Machine-learning estimates, not calculations

rhombohedral NaHoS2(10-11) with a hexagonal Ti(0001) overlayer by ML-predicted r2SCAN+rVV10 (remark: this method failed a lab check: work of separation) → work of separation W_sep 1.82 J m-2
orthorhombic BaMgF4(010) with a cubic InP(110) overlayer by ML-predicted r2SCAN+rVV10 → work of separation W_sep 0.65 J m-2
Fm-3m TiN(100) on P4/mmm FeNi(101) by ML-predicted r2SCAN+rVV10 → work of separation W_sep 2.42 J m-2
orthorhombic Sc2Se3(001) with a perovskite YScO3(100) overlayer by ML-predicted r2SCAN+rVV10 → work of separation W_sep 1.38 J m-2
cubic MgRh2O4(111) with a tetragonal CsAgO(100) overlayer by ML-predicted r2SCAN+rVV10 → work of separation W_sep 1.25 J m-2
rhombohedral GeSb2Te4(0001) with a cubic LaRu2(111) overlayer by ML-predicted r2SCAN+rVV10 (remark: this method failed a lab check: work of separation) → work of separation W_sep 1.57 J m-2
hexagonal SrPd5(10-10) with a tetragonal Nb3Si2(100) overlayer by ML-predicted r2SCAN+rVV10 → work of separation W_sep 4.51 J m-2
I4/m Zr5Te4(110) on R-3m RbDyO2(0001) by ML-predicted r2SCAN+rVV10 (remark: this method failed a lab check: work of separation) → work of separation W_sep 0.23 J m-2
cubic CuI(110) with a monoclinic MnPS3(001) overlayer by ML-predicted r2SCAN+rVV10 → work of separation W_sep 0.19 J m-2
cubic Nb3Sn(110) with a tetragonal CoPt(100) overlayer by ML-predicted r2SCAN+rVV10 → work of separation W_sep 4.98 J m-2
tetragonal FePd(101) with a B2 HoRh(110) overlayer by ML-predicted r2SCAN+rVV10 → work of separation W_sep 3.05 J m-2
TiN(001) bonded to TiO2(001) (brookite structure) by ML-predicted r2SCAN+rVV10 (remark: this method failed a lab check: a work of adhesion's change between two substrates) → work of separation W_sep 1.41 J m-2